Machine-learning estimates for real and hypothetical materials:

Task: estimate the ML-r²SCAN result for a crystalline Y3AlN4 gate on a-HfSiO4, with 7 interfacial O atoms per nm² (remark: a learned potential made the glass; this method failed a lab check).
Answer: effective work function 4.32 eV

Task: estimate the ML-r²SCAN result for a crystalline Re3MoC4 gate on a-Al2O3, with 4.5 interfacial O atoms per nm² (remark: a learned potential made the glass; this method failed a lab check).
Answer: effective work function 5.34 eV

Task: estimate the ML-r²SCAN result for a MgZr gate on a-SiO2 (remark: a learned potential made the glass; this method failed a lab check).
Answer: effective work function 3.37 eV

Task: estimate the ML-r²SCAN result for a crystalline Ru3Al gate on a-ZrO2, with 7 interfacial O atoms per nm² (remark: a learned potential made the glass; this method failed a lab check).
Answer: effective work function 4.77 eV